Rough figures, taken from calculations and perturbed at random

- α-Al2O3 (R-3c), F_O–Zn_Al center: approximate HSE (0/1+) donor level above the valence band 0.52 eV